Task: estimate the ML-r2SCAN with hybrid band edges result for Ge with an a-Nb0.9Hf0.1O2.1N0.23 overlayer (remark: a learned potential made the glass; this method failed a lab check).
Answer: electron injection barrier 1.0 eV

Task: estimate the ML-DFT (r2SCAN) result for a neutral missing As atom in Hf4TiAs5 in R-3m (As-rich limit).
Answer: E_form 3.4 eV

Task: estimate the ML-r2SCAN+rVV10 with HSE06 band edges result for RbAu(110) covered by SnSe(010) (Cmcm).
Answer: VBO (SnSe relative to RbAu) -0.2 eV

Q: What does ML-DFT (r2SCAN) give for the S_Sr + Sr_S antisite pair in SrB4S7 in Pmn21 (charge: 0)?
A: The antisite pair formation energy (nearby sites) is 6.1 eV.